A fitted model's guesses for materials that may not exist (not calculations).

Calculations on the interface of InP with In0.3125Al0.25Ga0.4375As, pseudomorphic on InP(110) with ML-HSE06+SOC (remark: this method failed a lab check) yield a valence-band offset (InP minus In0.3125Al0.25Ga0.4375As) of -0.4 eV.